Estimated by a model fitted to DFT

[estimated r²SCAN+rVV10] L12 CuAu3 (110)/cubic YNiBi (110) (remark: this method failed a lab check: work of separation): ideal work of separation = 2.25 J m⁻²
[estimated r²SCAN+rVV10] cubic TiCoSb (110)/rhombohedral Ca2AsI (10-14): ideal work of separation = 0.95 J m⁻²
[estimated r²SCAN+rVV10] cubic InAs (110)/orthorhombic LaGaO3 (001): ideal work of separation = 0.8 J m⁻²
[estimated r²SCAN+rVV10] cubic BaNbO3 (100)/cubic CsF (100) (remark: this method failed a lab check: work of separation): ideal work of separation = 1.69 J m⁻²
[estimated r²SCAN+rVV10] monoclinic Hf2Te (001)/monoclinic LaTaO4 (001) (remark: this method failed a lab check: work of separation): ideal work of separation = 1.03 J m⁻²
[estimated r²SCAN+rVV10] β-W (100)/fcc Au (100): ideal work of separation = 4 J m⁻²
[estimated r²SCAN+rVV10] cubic La (110)/rhombohedral RbTmO2 (0001) (remark: this method failed a lab check: work of separation): ideal work of separation = 0.27 J m⁻²
[estimated r²SCAN+rVV10] orthorhombic YSi (010)/rhombohedral MoB2 (10-14): ideal work of separation = 2.38 J m⁻²
[estimated r²SCAN+rVV10] tetragonal TiH2 (101)/cubic LaRu2 (111): ideal work of separation = 1.96 J m⁻²
[estimated r²SCAN+rVV10] trigonal BaZnO2 (10-10)/orthorhombic BaSiO3 (001): ideal work of separation = 1.07 J m⁻²
[estimated r²SCAN+rVV10] CuAu (101)/MoC (10−11) (tungsten carbide type) stack (remark: this method has passed no lab check, and failed one on pairs that react): ideal work of separation = 2.84 J m⁻²
[estimated r²SCAN+rVV10] rhombohedral AlF3 (10-14)/cubic BAs (110): ideal work of separation = 0.72 J m⁻²
[estimated r²SCAN+rVV10] tetragonal Ba3SiO5 (001)/rhombohedral PrAlO3 (01-12): ideal work of separation = 2.08 J m⁻²
[estimated r²SCAN+rVV10] tetragonal BaSrTi2O6 (110) [perovskite (100)]/cubic Ar (100): ideal work of separation = 0.16 J m⁻²
[estimated r²SCAN+rVV10] orthorhombic Pt3Ge2 (101)/CdSb-type ZnAs (100) (remark: this method failed a lab check: work of separation): ideal work of separation = 1.37 J m⁻²
[estimated r²SCAN+rVV10] hexagonal TaSi2 (10-10)/cubic K2PtCl6 (100) (remark: this method failed a lab check: work of separation): ideal work of separation = 0.84 J m⁻²
[estimated r²SCAN+rVV10] cubic RbBr (110)/orthorhombic RuSb2 (101): ideal work of separation = 0.37 J m⁻²
[estimated r²SCAN+rVV10] orthorhombic AlGaN2 (010) [wurtzite (10-10)]/orthorhombic SrCaSi (100): ideal work of separation = 1.82 J m⁻²
[estimated r²SCAN+rVV10] I4/mmm MoSi2(110) on Fm-3m TiC(100): ideal work of separation = 2.66 J m⁻²
[estimated r²SCAN+rVV10] hexagonal Ti (10-11)/orthorhombic Cr3C2 (100): ideal work of separation = 5.68 J m⁻²
[estimated r²SCAN+rVV10] Na (110)/HfC (110) (rock salt type) stack (remark: this method has passed no lab check, and failed one on pairs that react): ideal work of separation = 1.63 J m⁻²
[estimated r²SCAN+rVV10] hexagonal Ti (10-10)/zircon-type NbBO4 (110) (remark: this method failed a lab check: work of separation): ideal work of separation = 3.68 J m⁻²
[estimated r²SCAN+rVV10] Tl (0001)/C (110) (diamond structure) stack (remark: this method failed its lab check): ideal work of separation = 1.58 J m⁻²
[estimated r²SCAN+rVV10] monoclinic Hf2Te (001)/rhombohedral Ba3W2O9 (11-20) (remark: this method failed a lab check: work of separation): ideal work of separation = 0.82 J m⁻²